Sc3AlTe6 (space group No. 146) by ML-r2SCAN meta-GGA (remark: without LO-TO splitting) -> highest-frequency Γ mode without LO–TO splitting 262 cm-1
CeBAsN (space group No. 129) by ML-r2SCAN meta-GGA (remark: without LO-TO splitting) -> highest-frequency Γ mode without LO–TO splitting 1260 cm-1